Values estimated by a neural network for materials that may not exist

When amorphous silicon-boron-hydrogen (32 at.% Si, 43 at.% B and 25 at.% H, mass density 1.640 g cm⁻³) is calculated with ML-r2SCAN (remark: a learned potential made the glass), the static dielectric constant is 10.0.

We ran ML-r2SCAN on a-Sn0.62Zn0.17Zr0.12Ga0.09O1.78 (remark: a learned potential made the glass) and found that its static dielectric constant is 15.3.

We ran ML-r2SCAN on a-Si0.64Bi0.25In0.11O1.82 (remark: a learned potential made the glass) and found that its static dielectric constant is 8.4.

We ran ML-r2SCAN on a-Si0.54Te0.28Sb0.18 (remark: a learned potential made the glass) and found that its static dielectric constant is 17.4.

When amorphous aluminum silicon oxynitride (Si/(Al+Si) = 0.41, N/(N+O) = 0.5) is calculated with ML-r2SCAN (remark: a learned potential made the glass), the static dielectric constant is 8.6.

When a-Hf0.75Ti0.21Al0.04O1.98 is calculated with ML-r2SCAN (remark: a learned potential made the glass), the static dielectric constant is 20.5.

When a-Te0.84Ta0.16O2.08 is calculated with ML-r2SCAN (remark: a learned potential made the glass), the static dielectric constant is 24.1.

When a-In0.7Ga0.13Mg0.1Zn0.07O1.42 is calculated with ML-r2SCAN (remark: a learned potential made the glass), the static dielectric constant is 14.9.

We ran ML-r2SCAN on a-Hf0.43Y0.32Al0.25O1.71 (remark: a learned potential made the glass) and found that its static dielectric constant is 16.8.

When amorphous B59Ge41 oxide is calculated with ML-r2SCAN (remark: a learned potential made the glass), the static dielectric constant is 4.39.

When a-Si0.62Zn0.27Sr0.11O1.62 is calculated with ML-r2SCAN (remark: a learned potential made the glass), the static dielectric constant is 6.74.

We ran ML-r2SCAN on amorphous Al76Hf16Co8 oxide (remark: a learned potential made the glass) and found that its static dielectric constant is 10.7.

When a-Hf0.58B0.42O1.79 is calculated with ML-r2SCAN (remark: a learned potential made the glass), the static dielectric constant is 12.4.

When a-Si0.85K0.15O1.78 is calculated with ML-r2SCAN (remark: a learned potential made the glass), the static dielectric constant is 4.76.

When a-Se0.45Ga0.34Al0.21 is calculated with ML-r2SCAN (remark: a learned potential made the glass), the static dielectric constant is 12.6.

When a-Se0.54Al0.46 is calculated with ML-r2SCAN (remark: a learned potential made the glass), the static dielectric constant is 9.6.

When a-Zr0.41Ta0.36Nb0.23O2.29 is calculated with ML-r2SCAN (remark: a learned potential made the glass), the static dielectric constant is 21.3.

When a-Ta0.77Ti0.13Ca0.1O2.29 is calculated with ML-r2SCAN (remark: a learned potential made the glass), the static dielectric constant is 19.5.

We ran ML-r2SCAN on a-Sn0.29Al0.28In0.27Ga0.16O1.65 (remark: a learned potential made the glass) and found that its static dielectric constant is 13.0.

When a-Ni0.33H0.31B0.21Mo0.15 (mass density 1.552 g cm⁻³) is calculated with ML-r2SCAN (remark: a learned potential made the glass), the static dielectric constant is 12.6.

We ran ML-r2SCAN on a-Sn0.56Zn0.3Ge0.14O1.7 (remark: a learned potential made the glass) and found that its static dielectric constant is 13.8.

When amorphous W69Mg17Al14 oxide is calculated with ML-r2SCAN (remark: a learned potential made the glass), the static dielectric constant is 9.0.

We ran ML-r2SCAN on amorphous Al39Ba24Si20W17 oxide (remark: a learned potential made the glass) and found that its static dielectric constant is 8.6.

When amorphous Si88Na9C3 oxide is calculated with ML-r2SCAN (remark: a learned potential made the glass), the static dielectric constant is 4.31.

When amorphous silicon calcium oxynitride (Ca/(Si+Ca) = 0.08, N/(N+O) = 0.52) is calculated with ML-r2SCAN (remark: a learned potential made the glass), the static dielectric constant is 7.13.

When amorphous hafnium yttrium gallium oxynitride (Y/(Hf+Y+Ga) = 0.22, Ga/(Hf+Y+Ga) = 0.21, N/(N+O) = 0.06) is calculated with ML-r2SCAN (remark: a learned potential made the glass), the static dielectric constant is 18.3.

When a-La0.51Mg0.18Ge0.17Ti0.14O1.56 is calculated with ML-r2SCAN (remark: a learned potential made the glass), the static dielectric constant is 19.7.

We ran ML-r2SCAN on a-Si0.59B0.21Al0.1Zr0.1O1.85 (remark: a learned potential made the glass) and found that its static dielectric constant is 4.80.

When a-Ti0.45Al0.36Si0.19O1.82 is calculated with ML-r2SCAN (remark: a learned potential made the glass), the static dielectric constant is 13.0.

When amorphous 53Lu2O3–47Al2O3 (mol%) is calculated with ML-r2SCAN (remark: a learned potential made the glass), the static dielectric constant is 12.1.

When amorphous Si58Al34B8 oxide is calculated with ML-r2SCAN (remark: a learned potential made the glass), the static dielectric constant is 4.77.

When a-Si0.59Na0.26Y0.15O1.54 is calculated with ML-r2SCAN (remark: a learned potential made the glass), the static dielectric constant is 6.88.